Throughout this document, values are a machine-learned model's estimates of what the named functional would produce, not calculations or measurements. Some random noise has been added.

Property: binding energy (neutral pair relative to its separate neutral parts, positive if bound); system: a vacancy left by a missing Se atom as a nearest neighbour of Ba substituting for Mo in single-layer MoSe₂; ML-predicted hybrid DFT (HSE06) value: 3.9 eV.
Note on P on O's site next to interstitial Cu in alpha-SnO (P4/nmm): binding energy (positive if they attract) (between neutral defects) with ML-predicted hybrid DFT (HSE06) is 0.8 eV.
In this work, the binding energy for neutral defects (positive = bound) for the Co interstitial neighboring an Au dopant on a Hf site (Co$_\text{i}$–Au$_\text{Hf}$) in m-hafnium oxide at the ML-predicted hybrid DFT (HSE06) level is 4.9 eV.
Within the ML-predicted hybrid DFT (HSE06) approximation, the binding energy Eb (neutral defects, > 0 is attractive) for the (P_O–Pt_Y) defect complex in cubic Y₂O₃ (Ia-3, no. 206) takes the value about 1.88 eV.
The ML-predicted hybrid DFT (HSE06) value of the defect binding energy (pair and separate parts all uncharged, positive means bound) for the 1NN complex of substitutional O on the Se site with Ru occupying one Mo site in single-layer MoSe₂ is 0.4 eV.
The ML-predicted hybrid DFT (HSE06) data give the binding energy (drop in energy from two distant neutral defects to one neutral pair) for the C-on-Te substitution directly beside an extra Hf atom on the monolayer in single-layer MoTe₂ as about 1.1 eV.
ML-predicted hybrid DFT (HSE06) predicts the binding energy Eb (neutral defects, positive = bound) for Cr on the Ga site complexed with an Au interstitial in CuAu-I ordered In0.5Ga0.5As (No. 115, ordered alloy) to be 1.1 eV.
Result for a vanadium interstitial defect paired with a H interstitial defect in α-SnO, ML-predicted hybrid DFT (HSE06) level, binding energy Eb for neutral pair from neutral constituents (positive = bound): 0.8 eV.
The binding energy (positive if they attract) (between neutral defects) for an Au dopant on a Ti site neighboring a F interstitial (Au_Ti–F_i) in rutile titanium dioxide, according to ML-predicted hybrid DFT (HSE06), is about 1.1 eV.
Density functional theory with ML-predicted hybrid DFT (HSE06) puts the association energy (neutral pair from neutral constituents, energy released on pairing) for a complex of magnesium on the silicon site and palladium on the silicon site (Mg_Si–Pd_Si) in beta-silicon nitride at about 1.3 eV.
What does ML-predicted hybrid DFT (HSE06) give for the pairing energy (positive means attraction) for neutral defects of Ni_Ge-Vac_O in rutile GeO2 (P42/mnm, tetragonal)? 2.3 eV.
When the (Sc_{i} + S_{i}) complex in zinc-blende BAs is treated with ML-predicted hybrid DFT (HSE06), the association energy (neutral pair from neutral constituents, positive if bound) is 2.2 eV.
Q: What is the ML-predicted hybrid DFT (HSE06) complex binding energy for neutral defects (> 0 is attractive) for Ru on Al's site next to interstitial Ru in rhombohedral LaAlO3 (R-3c)? A: 1.0 eV.
